Q: What does ML-r2SCAN give for Hg1 Mg1 P2 Sr1 (P2$_1$/m)?
A: The ion-clamped dielectric constant (r²SCAN) is 9.

Q: What does ML-r2SCANh give for Ag2 Be1 Ge1 S2 Se2 (C2)?
A: The ion-clamped dielectric constant is 6.6.

Q: What does ML-r2SCAN+U and HSE06 give for Co3 O12 Sb4 Sc1 (P1)?
A: The ion-clamped dielectric constant is 4.6.

Task: estimate the ML-r2SCAN result for In1 O8 P2 Sc1 (Pbca).
Answer: ion-clamped dielectric constant (r²SCAN) 3.1

Q: What does ML-r2SCAN give for GdLuSc2Te2O12 (Cm)?
A: The ion-clamped dielectric constant is 4.0.

Task: estimate the ML-r2SCAN result for Ag1 Ga1 Mg2 Te4 (I$\bar{4}$).
Answer: ion-clamped dielectric constant (r²SCAN) 6.8

Q: What does ML-r2SCAN give for B2 Ba3 Se6 (C2/m)?
A: The ion-clamped dielectric constant is 4.8.

Task: estimate the ML-r2SCAN result for GdGaO3 (Pnma).
Answer: ion-clamped dielectric constant (r²SCAN) 4.4